Properties predicted by machine learning for materials that may not exist.

MgYO4B in Pmc21 was studied in ML-r²SCAN, where its electron DOS effective mass equals 0.58 m0.